compound & space group & method & shear modulus G [GPa] \\
\hline
monoclinic In$_4$S$_3$SeTa$_{10}$ & C2/m, #12 & ML-GGA-PBEsol & 48.7 \\
orthorhombic BeRbScTe$_3$ & Cmcm, #63 & ML-r2SCAN+rVV10 & 16.8 \\
monoclinic MoO$_{12}$Te$_3$ & P2$_1$, #4 & ML-r2SCAN+U & 81 \\
YNi9Ge3 & C2/m & ML-r²SCAN & 72 \\
monoclinic Au$_8$CuPt$_2$ & C2/m, #12 & ML-r²SCAN & 28.6 \\
rhombohedral B$_6$O$_{12}$W & R$\bar{3}$, #148 & ML-r²SCAN & 22.8 \\
BaSrZn2Ge2 & P-3m1 & ML-r²SCAN & 37.8 \\
tetragonal CaIn$_8$Si$_4$Zn & I4$_1$md, #109 & ML-r²SCAN & 15.1 \\
tetragonal BaCd$_2$Sb$_2$ & I4$_1$/amd, #141 & ML-r²SCAN & 14.0 \\
cubic Be$_5$Tb$_3$ & Im$\bar{3}$m, #229 & ML-r²SCAN & 35.8 \\
triclinic GaI$_6$Y & P$\bar{1}$, #2 & ML-r²SCAN & 4.33 \\
SrAu6Ge2 & P4/mmm & ML-r²SCAN & 18.9 \\